Estimated by a model fitted to DFT

{"compound": "3C-SiC", "space_group": "F-43m", "system": "first-neighbour pair formed by Al on the Si sublattice and the Ti-on-C substitution", "method": "estimated HSE06", "remark": "shallow levels aren't counted", "transition level above valence band (0/-1) [eV]": 1.81}